Estimates, from a fitted model

compound | ML-estimated formation energy [eV atom⁻¹]
CaInSiO$_{4}$F = -3.0
NbAl$_{1.24}$Cu$_{0.76}$ = -0.41
Fm-3m Cu0.98Au0.02 = -0.01
NaGaF$_{4}$ = -3.0
Rb$_{2}$NaAuCl$_{6}$ = -1.5
P$\bar{6}$ KTbF$_{4}$ = -4.0
LiPtO$_{2}$ = -1.2
VGa3 = -0.18
NdMn$_{3}$AsO$_{7}$ = -2.3
HgI1.9Br0.1 = -0.35
CsRhO$_{2}$ = -1.2
phosphorus(III) fluoride = -2.4
Fm-3m Rb1.21Cs0.79TeBr6 = -1.2
Fd-3m Cu3O4 = -0.58
Cu$_{2}$NiTe$_{5}$ = -0.17
YRhO$_{3}$ = -2.5